Surrogate-model predictions

Crystal  Space group  Case  Method  Remark  Result
4H-SiC  P63mc  Al on Si's site next to interstitial N  ML-HSE06  shallow levels aren't counted  CBM-referenced depth of ε(0/-1) 1.43 eV
hexagonal La2O3  -  nickel interstitial beside a nitrogen atom occupying an oxygen site  surrogate HSE06  -  binding energy associated with N_O(-1) + Ni_i(0) → N_O–Ni_i(-1) 0.46 eV
m-HfO2  -  Li interstitial next to a Li atom at an interstitial site  estimated HSE06  shallow levels aren't counted  ε(+2/0) − E_V 4.99 eV
rutile GeO2  -  diffusing Se interstitials in charge state +2  ML-r2SCAN  -  energy barrier for diffusion (excluding formation) 1.08 eV
rutile SnO2  -  As on O's site next to P on Sn's site  ML-predicted HSE06  -  binding energy of the neutral pair 2.02 eV
rutile TiO2  -  Ge_Ti-Si_Ti complex  ML-HSE06  -  binding energy (positive if they attract) (Fermi level at the host's own trapped hole's level) 0.03 eV
wurtzite ZnO  -  vacancy-assisted I on O sites (with V_O), q = +1  estimated r2SCAN  -  migration barrier 2.73 eV
TaN  P-6m2  lanthanum migration by the vacancy mechanism, WC-type, on Ta's site, paired with a vacancy of Ta  ML-estimated r2SCAN  -  migration energy 4.29 eV